Throughout this document, values are a machine-learned model's estimates of what the named functional would produce, not calculations or measurements. Some random noise has been added.

The ML-predicted r2SCAN+rVV10 functional places the relaxed work of separation (impurity left on the energetically preferred surface) for a film of Pt(111) on Ga-ended Ti2GaC(0001) (211 MAX structure) with 8.8 atoms of O per square nanometre at the interface (remark: this method has passed no lab check, and failed one on pairs that react) at 3.0 J/m².
[ML-predicted HSE06] The incremental interstitial binding energy for a single Ta interstitial trapped by a vacancy with one Si on neighbouring lattice sites in germanium (remark: all defects neutral) is 4.0 eV.
[ML-predicted r2SCAN] The segregation energy (negative when the best interface site is more stable than a site inside the semiconductor) for substitutional In at the interface of Zn on Ge(001) (remark: an idealized interface) is about -0.3 eV.
Result for the Pt interstitial with the Mn-on-W substitution as its nearest neighbour in bulk 2H-WSe2, ML-predicted HSE06 level, pair binding energy (energy of the isolated neutral defects minus that of the neutral pair): about 1.8 eV.
The ML-predicted r2SCAN value of the energy of segregation (dopant at the optimal interface site minus dopant in the semiconductor) for a single Ga atom replacing Si at the Si(110) face beneath a layer of Ta5B6 (remark: an idealized interface) is -0.68 eV.
The ML-predicted r2SCAN result for the interface segregation energy (referenced to the dopant inside the semiconductor, negative if the best interface site attracts it) of In on the Si sublattice at the interface that Si(001) forms with CuAl (remark: an idealized interface) is -1.43 eV.
With exchange and correlation described by ML-predicted r2SCAN, the relaxed separation work (lower of the values for leaving the impurity on the film or on the substrate) for Al(111) deposited over 5.2e14 atoms/cm² of C on B-ended aluminium diboride-type TaB2(0001) (remark: not checked against measurements) is 1.6 J/m2.
In this work, the neutral-state binding energy for the first-neighbour pair formed by a single H atom replacing Ge and a single Au atom replacing Ge in Ge (Fd-3m) at the ML-predicted HSE06 level is 0.8 eV.
For reference, the ML-predicted r2SCAN segregation energy per dopant atom for one B atom in an interstitial position at the Si(001) face beneath a layer of La (remark: an idealized interface) is about -3.8 eV.
Here the neutral-pair binding energy (positive when the pair is more stable than its separate neutral parts) for the V_O defect adjacent to a single Au interstitial in rutile GeO2 is given by ML-predicted HSE06 as 5.24 eV.
The entry for the nearest-neighbour pair of P occupying one Ge site and the O_Si substitutional defect in SiGe records the ML-predicted HSE06 binding energy (cost of moving the two defects far apart, all species neutral) as 1.2 eV.
Applied to a single Ru interstitial placed at the alpha-FeSi2 (tetragonal)-on-Ge(001) interface (remark: an idealized interface), ML-predicted r2SCAN gives the dopant segregation energy (best interface site relative to the semiconductor interior, negative if the interface is preferred) as -3.4 eV.
At the ML-predicted HSE06 level, the binding energy of the added interstitial for interstitial Pd bound to the dopant-decorated vacancy SnV in germanium (remark: all defects neutral) is 2.9 eV.
